Estimates for ideal, clean interfaces

P4/mmm TiAl(110) on I4/mmm La2O2Te(102) / surrogate r2SCAN+rVV10 (remark: this method failed a lab check: work of separation) / work of separation 1.2 J/m²